Predictions of a model fitted to DFT for materials that may not exist.

Within ML-HSE06, a Mg2MnFe5AsO14(010) slab (space group P-1, #2) (from the bulk band edges) is found to have an EA of 4.71 eV. Ba3SrPa2O9 (space group P-3m1, #164) was studied in ML-r²SCAN, where its effective hole mass along the crystallographic c axis equals 1.96 m0. MgAl2CdCS3 (space group P3m1, #156) was studied in ML-r2SCAN+rVV10, where its predicted dE_g^dir/d ln V equals -3.42 eV. Within ML-r2SCAN shifted to the HSE06 gap, La9Sm4Cu3Ge2O37 (space group P212121) is found to have a limiting efficiency of a 0.5-micrometre-thick solar cell based on the direct absorption spectrum of 18.5 %. Within ML-HSE06 + SOC, the SiGe (Ge fraction 0.5625)/In0.3125Al0.6875P0.875Sb0.125 heterojunction, (110) orientation, at the in-plane lattice constant of Ge is found to have a predicted band gap E_g of Si0.4375Ge0.5625 of 0.91 eV. Within ML-r²SCAN, Y2MgPtO6 (space group P2_1/c, #14) is found to have a B of 173 GPa. An erbium-for-strontium substitution (Er_Sr) in orthorhombic SrHfO3 (space group Pnma, #62) (growth conditions giving the lowest defect formation energy) was studied in ML-r2SCAN with HSE06 band edges (remark: further charges may be stable), where its defect formation energy at the valence band maximum (q = +1) equals -3.77 eV. Within ML-r2SCAN+rVV10, CuMgAlTe3 (space group Cm, #8) is found to have a highest Γ-point LO phonon wavenumber of 347 cm⁻¹. Within ML-r²SCAN, Sc5Ir6Mg (space group Immm) is found to have an ε_2^inter(3 eV) of 7.55. BaLa2MgO5 (space group Immm, #71) was studied in ML-r²SCAN, where its constant-volume specific heat capacity at 298 K equals 0.366 J/(g K). Within ML-r2SCAN shifted to the HSE06 gap, Rb2SiP2 (space group Ibam) is found to have a threshold energy for direct absorption of 10 per micrometer of 3.01 eV. Within ML-r2SCAN with HSE06's shift, amorphous Si0.73Al0.27O1.31N0.37 (remark: a learned potential made the glass; this method failed a lab check) is found to have a n(633 nm) of 1.639. Within ML-HSE06 + SOC, the InAlP (In fraction 0.6875)/InAs heterojunction, (001) orientation, at the in-plane lattice constant of In0.5Al0.5As is found to have a predicted band gap E_g of InAs of 0.342 eV. Within ML-r²SCAN, Tl3Ir3Te8 (space group R-3m, #166) is found to have a shear-wave speed c_s of 1.42 km/s. ordered LuSiMo0.75W0.25 (space group P4/nmm, #129) was studied in ML-r²SCAN, where its net spin moment equals 0.001 μB/atom. Within ML-HSE06 + SOC, Si/Si0.71875Ge0.28125 on GaP(110) is found to have a predicted band gap E_g of Si0.71875Ge0.28125 of 0.97 eV.